Surrogate-model predictions

Q: What does ML-predicted HSE06 hybrid DFT give for Na on Hf's site next to S on O's site in monoclinic HfO2 (space group P21/c)?
A: The binding energy (positive if they attract) (Na_Hf(-3) + S_O(+2) → Na_Hf–S_O(-1)) is 2.66 eV.

Task: estimate the estimated HSE06 hybrid DFT result for the Cl-Al pair (Cl$_{\mathrm{Si}}$–Al$_{\mathrm{C}}$) in 4H-silicon carbide (space group P6$_3$mc, no. 186).
Answer: binding energy (positive if they attract) (Al_C(-1) + Cl_Si(-1) → Al_C–Cl_Si(-2)) 1.47 eV

Task: estimate the surrogate HSE06 hybrid DFT result for Se on Si's site next to interstitial F in diamond cubic Si (space group Fd-3m).
Answer: binding energy (positive if they attract) (Fermi level at the conduction band's bottom) 0.84 eV